Estimates, from a fitted model

Each compound, then its ML-estimated polycrystalline shear modulus [gigapascals]
bromine(I) chloride (BrCl), 4.62
Ca0.9988Ba0.0012GeO3, 112
CoTi3C2 (No. 194), 105
Zr2Sb2OsPt, 72
K2Ti2O5, 34.4
ordered Zn0.75Hg0.25, 28.2
MgSiBi, 23.2
TiTl2ZnNi2 (F-43m), 43.5
Si0.16Ge0.84, 54
CoRbH3 (No. 221), 19.2
Sr3ZnSb2O9 (P-3m1), 53
CoLuN, 89
ZnFe2Bi, 38.9
Ti2AlC0.3N0.7, 121
NaSiGeAsO6, 36.7
AlNi2B2, 98